Estimates, from a fitted model

Moreover, Rh16Cr2Ba has an ML-estimated bulk modulus B of 297 GPa.

The tabulated ML-estimated bulk modulus of ErGe4Rh is 120 GPa.